Estimated by a model fitted to DFT

Q: What does ML-predicted r²SCAN+rVV10 give for PrHg(111) on a Sr2ZnN2(001) substrate (remark: this method failed a lab check: work of separation)?
A: The work of separation is 1.4 J/m^2.

Q: What does ML-predicted r²SCAN+rVV10 give for aluminum arsenide (100) on a strontium pyroniobate (010) substrate?
A: The work of separation is 1.1 J/m^2.

Task: estimate the ML-predicted r²SCAN+rVV10 result for R-3c Zr3O(11-23) on P63/mmc Be(0001).
Answer: work of separation 3.5 J/m^2

Task: estimate the ML-predicted r²SCAN+rVV10 result for a film of magnesium(0001) on rock salt-type niobium nitride (001) (remark: this method has passed no lab check, and failed one on pairs that react).
Answer: work of separation 1.4 J/m^2

Q: What does ML-predicted r²SCAN+rVV10 give for R-3m LiPb(10-11) on I4/mmm Pr2O2Te(101) (remark: this method failed a lab check: work of separation)?
A: The work of separation is 0.9 J/m^2.

Q: What does ML-predicted r²SCAN+rVV10 give for a film of cerium(001) on rhombohedral MoB2-type molybdenum diboride (10−14) (remark: this method has passed no lab check, and failed one on pairs that react)?
A: The work of separation is 3.4 J/m^2.

Task: estimate the ML-predicted r²SCAN+rVV10 result for Fd-3m LuIr2(110) on Fm-3m Cu(100).
Answer: work of separation 4 J/m^2

Q: What does ML-predicted r²SCAN+rVV10 give for AuSn(10-11) on an osmium(0001) substrate?
A: The work of separation is 3 J/m^2.

Task: estimate the ML-predicted r²SCAN+rVV10 result for zinc chloride (010) on a zirconium silicate (110) substrate.
Answer: work of separation 0.7 J/m^2

Q: What does ML-predicted r²SCAN+rVV10 give for ditungsten boride (001) on a scandium fluoride (100) substrate (remark: this method failed a lab check: work of separation)?
A: The work of separation is 0.9 J/m^2.

Task: estimate the ML-predicted r²SCAN+rVV10 result for chromium aluminum carbide (0001) on a trinickel silicide (111) substrate.
Answer: work of separation 5.2 J/m^2

Q: What does ML-predicted r²SCAN+rVV10 give for beryllium(0001) on a Pt3Ge(112) substrate?
A: The work of separation is 3.7 J/m^2.

Task: estimate the ML-predicted r²SCAN+rVV10 result for PdCu3(100) on a LaGa2(0001) substrate.
Answer: work of separation 3.1 J/m^2

Task: estimate the ML-predicted r²SCAN+rVV10 result for copper germanium telluride (121) on a rhombohedral molybdenum disulfide (0001) substrate (remark: this method failed a lab check: work of separation).
Answer: work of separation 0.2 J/m^2

Q: What does ML-predicted r²SCAN+rVV10 give for monoclinic molybdenum ditelluride (001) on a RbHoO2(10-11) substrate (remark: this method failed a lab check: work of separation)?
A: The work of separation is 0.4 J/m^2.

Q: What does ML-predicted r²SCAN+rVV10 give for yttrium sesquicarbide (110) on a lead sesquioxide (10-1) substrate (remark: this method failed a lab check: work of separation)?
A: The work of separation is 4.5 J/m^2.

Q: What does ML-predicted r²SCAN+rVV10 give for trinickel phosphide (110) on a ScNiSb(100) substrate (remark: this method failed a lab check: work of separation)?
A: The work of separation is 2.4 J/m^2.

Q: What does ML-predicted r²SCAN+rVV10 give for TmMg(100) on a Pt3Si(10-1) substrate?
A: The work of separation is 4.3 J/m^2.

Task: estimate the ML-predicted r²SCAN+rVV10 result for In(101) on LaOBr(001) (matlockite structure) (remark: this method failed a lab check: a work of adhesion's change between two substrates).
Answer: work of separation 0.3 J/m^2

Task: estimate the ML-predicted r²SCAN+rVV10 result for palladium(110) on an AuZn(110) substrate.
Answer: work of separation 3.7 J/m^2

Task: estimate the ML-predicted r²SCAN+rVV10 result for P63/mmc AlTi4N3(0001) on I4/mmm Pt2Si(101).
Answer: work of separation 4.4 J/m^2

Task: estimate the ML-predicted r²SCAN+rVV10 result for molybdenum(111) on a V8N(100) substrate.
Answer: work of separation 5.1 J/m^2

Q: What does ML-predicted r²SCAN+rVV10 give for LaRu2(100) on a SrPd2(100) substrate?
A: The work of separation is 3.2 J/m^2.

Q: What does ML-predicted r²SCAN+rVV10 give for hexagonal cadmium sulfide (10-10) on a bismuth oxyselenide (112) substrate?
A: The work of separation is 0.6 J/m^2.